Rough figures, taken from calculations and perturbed at random

[approximate HSE06] wurtzite AlN (P63mc), Si occupying one Al site in the first coordination shell of Hf substituting for Al (remark: the host may rearrange around Hf_Al–Si_Al(-2)): thermodynamic -1/-2 level above the valence band = 5.14 eV